# Surrogate-model predictions for known or invented materials (not simulated directly)

VCr5Ge2 [P-4m2] by ML-DFT (r2SCAN) (remark: without LO-TO splitting) -> highest phonon wavenumber at q = 0 (without LO–TO splitting) 306 cm⁻¹
intermetallic Nb2Be2Ga(010) slab [Cmmm, orthorhombic] by ML-RPBE -> energy of adsorption of OH (GGA-RPBE) -1.3 eV
FrSiS3 [Cc, monoclinic] by ML-hybrid DFT (HSE06) -> estimated band gap 3.5 eV
FeSb2F8 [P-1], (100) surface by ML-r2SCAN+U+rVV10 -> VBM depth below vacuum 5.6 eV
amorphous Ge46S9Sb13Te32 by ML-r2SCAN+rVV10 (remark: a learned potential made the glass) -> density ρ 5.3 g/cm³
amorphous As68Ge32 by an ML model of a learned potential -> density ρ 4.7 g/cm³
intermetallic Ba5ZnAu [P21/m, monoclinic] by ML-DFT (r2SCAN) -> estimated band gap 0.0 eV
Ba2Ta2O7 [C2/m] by ML-hybrid DFT (HSE06) -> heat of formation -3.1 eV atom⁻¹